Estimates for ideal, clean interfaces

Compound; Functional; Remark; Result
film of Bi(0001) on PbO(001); surrogate r2SCAN+rVV10; this method failed a lab check: a work of adhesion's change between two substrates; ideal work of separation (W_sep) 0.3 J/m²
Cmcm TiSi2(001) on Cmc21 MoP2(010); surrogate r2SCAN+rVV10; -; separation work 1.8 J/m²
FeSi-type PdGa(110) deposited on hexagonal CdSe(11-20); surrogate r2SCAN+rVV10; this method failed a lab check: work of separation; separation work 0.9 J/m²
tetragonal WSi2(101) deposited on cubic Mg3NF3(100); surrogate r2SCAN+rVV10; this method failed a lab check: work of separation; separation work 1.3 J/m²
Cu(001) on Sc-ended ScB2(11−21) (aluminium diboride structure); surrogate r2SCAN+rVV10; this method has passed no lab check, and failed one on pairs that react; ideal work of separation (W_sep) 3 J/m²
L12 NbRh3(100) deposited on delafossite PtCoO2(0001); surrogate r2SCAN+rVV10; -; separation work 6.7 J/m²
film of Zr(0001) on baddeleyite-structured ZrO2(001); surrogate r2SCAN+rVV10; this method failed a lab check: a work of adhesion's change between two substrates; ideal work of separation (W_sep) 2.7 J/m²
hexagonal Tc(0001) deposited on hexagonal BaAg5(0001); surrogate r2SCAN+rVV10; -; separation work 2.6 J/m²
hexagonal TaSi2(0001) deposited on rhombohedral MoS2(0001); surrogate r2SCAN+rVV10; this method failed a lab check: work of separation; separation work 0.7 J/m²
Fm-3m Yb(111) on I41md TaP(103); surrogate r2SCAN+rVV10; -; separation work 2.4 J/m²
monoclinic MoTe2(001) deposited on hexagonal Ba4Ta2O9(0001); surrogate r2SCAN+rVV10; this method failed a lab check: work of separation; separation work 0.4 J/m²
film of Bi(0001) on S-terminated Ti2SC(0001); surrogate r2SCAN+rVV10; this method has passed no lab check, and failed one on pairs that react; ideal work of separation (W_sep) 0.7 J/m²
α-Ga(001) deposited on tetragonal Cu2S(100); surrogate r2SCAN+rVV10; this method failed a lab check: work of separation; separation work 0.9 J/m²
tetragonal Nb5Si3(110) deposited on body-centered cubic Ra(110); surrogate r2SCAN+rVV10; -; separation work 1.7 J/m²
cubic K2PtCl6(111) deposited on orthorhombic SrZnO2(001); surrogate r2SCAN+rVV10; -; separation work 0.8 J/m²
P-3m1 PtSe2(0001) on P6/mmm NbB2(11-20); surrogate r2SCAN+rVV10; -; separation work 1.1 J/m²
tetragonal MgH2(100) deposited on tetragonal BaHfN2(001); surrogate r2SCAN+rVV10; -; separation work 0.6 J/m²
TiAl3-type NbGa3(001) deposited on tetragonal TaAs(001); surrogate r2SCAN+rVV10; -; separation work 4.1 J/m²
cubic GeTe(100) deposited on cubic RbF(100); surrogate r2SCAN+rVV10; -; separation work 0.2 J/m²
Pm-3m MgAu(110) on I-42d CuInS2(110); surrogate r2SCAN+rVV10; this method failed a lab check: work of separation; separation work 1.1 J/m²
film of Ce(001) on B-terminated YB2(0001); surrogate r2SCAN+rVV10; this method has passed no lab check, and failed one on pairs that react; ideal work of separation (W_sep) 5.9 J/m²
tetragonal MgF2(110) deposited on rhombohedral Sr2NI(0001); surrogate r2SCAN+rVV10; -; separation work 0.3 J/m²
tetragonal Ti5Te4(110) deposited on face-centered cubic Pb(110); surrogate r2SCAN+rVV10; -; separation work 0.6 J/m²
P-62m Pd2Si(10-10) on P63/mmc Tc(10-11); surrogate r2SCAN+rVV10; -; separation work 4.4 J/m²